Learned estimates of DFT results for known or invented materials (not first-principles results).

Compound & Space group & System & Method & Remark & Result \\
\hline
amorphous Mg–Al–Si–O (41.7 at.% Mg, 4.3 at.% Al, 1.9 at.% Si and 52 at.% O) & - & - & ML-r2SCAN+rVV10 & a learned potential made the glass & formation energy relative to the pure elements -2.90 eV per atom \\
La$_7$ZnFe$_2$Si$_6$ (lanthanum zinc iron silicide) & Pmm2 & - & ML-DFT (LDA) & - & ΔE$_f$ -0.61 eV per atom \\
TiGe$_{39}$C$_{40}$ & Cm & (010) facet & ML-DFT-r2SCAN & - & ionisation energy 5.26 eV \\
Y$_5$Si$_3$ contact to GaN(10$\bar{1}$0) & - & - & ML-DFT-r2SCAN & - & interface energy per unit area 0.00 J/m² \\
Mg-Au-In compound MgAu$_7$In$_2$ & I4/mmm & (213) facet & ML-DFT-r2SCAN & - & WF 4.52 eV \\
NiMg$_3$(BO$_3$)$_2$Cu$_2$ & P$\bar{3}$ & B–Mg exchange defect, charge: 0 & ML-DFT-r2SCAN & - & formation energy of a pair of neighbouring anti-site defects 3.90 eV \\
lanthanum zirconate & C2/m & - & ML-DD-RSH-CAM with spin-orbit coupling & - & estimated bandgap 7.25 eV \\
LiSnP & R3m & - & ML-DFT-r2SCAN & - & ε(0) 16.6 \\
VI$_2$ bilayer & - & - & ML-r2SCAN+rVV10 & this method failed a lab check & work of adhesion 0.206 J/m² \\
La$_2$BeCr$_3$PbO$_{15}$ & P4mm & - & ML-DFT-r2SCAN & - & m$_e$* 3.2 m_0 \\
Sc-Zr-Co compound ScZr$_6$Co$_2$ & Immm & - & ML-DFT-r2SCAN & - & ω$_p$ 1.92 eV \\
amorphous W–Ta–Zr–O (18.9 at.% W, 4.7 at.% Ta, 2.6 at.% Zr and 73.8 at.% O) & - & - & ML-r2SCAN+rVV10 & a learned potential made the glass & ρ 5.65 g/cm3 \\